1. CsCaCd3F9 in P-6c2: ML-r²SCAN hole mass 7.8 m_e
2. AlZn4Hg2AsS10 in #15: ML-r2SCAN+rVV10 hole mass 1.39 m_e
3. Ca3H5Cl in #63: ML-r²SCAN hole mass 0.67 m_e
4. SrBePuO5 in #15: ML-r²SCAN hole mass 4.3 m_e
5. YMnFe4F19 in #2: ML-r2SCAN+U hole mass 12.7 m_e
6. La3Zn2Ta3O14 in R-3m: ML-r²SCAN hole mass 2.28 m_e
7. Rb3(SO4)F in #140: ML-r²SCAN hole mass 6.9 m_e
8. La2FeTe4 in #2: ML-r2SCAN+rVV10 hole mass 1.81 m_e
9. C17H15BrO2 in P21: ML-r2SCAN+rVV10 hole mass 9.1 m_e
10. Cs2KInAs2 in #72: ML-r2SCAN+rVV10 hole mass 1.36 m_e
11. CuNbO2(CO3) in #4: ML-r2SCAN+rVV10 hole mass 10.1 m_e
12. C14H28Cu2O20 in #81: ML-r2SCAN+rVV10 hole mass 17.1 m_e